## Ca2In/c-BN(001) interface
ML-DFT (r2SCAN) results
specific interfacial energy: 3.05 J/m^2

## TaB/CdTe(110) interface
ML-DFT (r2SCAN) results
specific interfacial energy: 2.08 J/m^2

## YAu/CdSe(0001) interface
ML-DFT (r2SCAN) results
specific interfacial energy: -1.26 J/m^2

## TaIr3/CdSe(10-10) interface
ML-DFT (r2SCAN) results
specific interfacial energy: 1.61 J/m^2

## ScAu/GaAs(100) interface
ML-DFT (r2SCAN) results
specific interfacial energy: -0.02 J/m^2

## TaV2/ZnTe(110) interface
ML-DFT (r2SCAN) results
specific interfacial energy: 0.79 J/m^2

## V3Sn on Si(111)
ML-DFT (r2SCAN) results
specific interfacial energy: 0.19 J/m^2

## Ti2Ga on AlGaSb2(110)
ML-DFT (r2SCAN) results
specific interfacial energy: 0.78 J/m^2